Machine-learning estimates for materials that may not exist (not first-principles results):

amorphous Si45Te31Se24 by ML-r²SCAN with HSE06's shift (remark: a learned potential made the glass; this method failed a lab check) => estimated Tauc optical gap 1.54 eV
interface of Ag0.5K0.5SbO3 with CaSnO3 on NaNbO3(001) by an ML model of a dielectric-dependent hybrid + SOC (remark: this method failed a lab check) => ΔEv (K0.5Ag0.5SbO3 relative to CaSnO3) 1.25 eV
CdMoON2 (C2221) by ML-r²SCAN => effective mass (holes) 1.35 mₑ
C5H4N2O3S2 (P-1) by ML-r²SCAN+rVV10 => conduction-band effective mass 4.4 mₑ
tetragonal VNi3(101) on an emplectite BiCuS2(001) substrate by ML-r²SCAN+rVV10 with HSE06 band edges (remark: this method failed a lab check) => barrier height ΦBn 0.08 eV
PtGe contact on GaAs(110) by ML-r²SCAN => interfacial energy γ 0.75 J m-2
monoclinic BiVO4(010) on hexagonal MgTe(11-20) by ML-r²SCAN+rVV10 (remark: this method failed a lab check) => ideal work of separation (W_sep) 0.78 J m-2
interface of Mg0.5Cd0.5Se with InP0.8125As0.1875 on GaAs(001) by ML-HSE06 + SOC (remark: this method failed a lab check) => ΔEc (InAs0.1875P0.8125 relative to Cd0.5Mg0.5Se) -0.18 eV
Gd3NiAlO7 (P63), (11-20)-oriented surface by an ML model of the study of adsorption in HSE06+D4 (starting from r²SCAN's structures) => ΔE_ads(H2O) at the HSE06-D4 level -1.33 eV
Hf contact on Ge(110) by ML-r²SCAN with HSE06 band edges (remark: this method failed a lab check) => barrier height ΦBn 0.54 eV
interface of Ge0.5Si0.5 with AlP0.5625As0.4375 on Ge(001) by ML-HSE06 + SOC (remark: this method failed a lab check) => ΔEc (AlAs0.4375P0.5625 relative to Si0.5Ge0.5) 0.00 eV
PbHgF6 (R-3) by ML-r²SCAN (remark: without LO-TO splitting) => highest phonon wavenumber at q = 0 (without LO–TO splitting) 523 cm^-1